Machine-learning estimates, not calculations

{"formula": "RuO2 (110) [P42/mnm] on TaN (11-20) [P-62m]", "xc": "estimated r²SCAN+rVV10", "work of interfacial separation [J/m²]": 1.4}
{"formula": "SrWO4 (001) [I41/a] on Ga2AsP (001) [P-4m2] [zincblende (100)]", "xc": "estimated r²SCAN+rVV10", "work of interfacial separation [J/m²]": 0.9}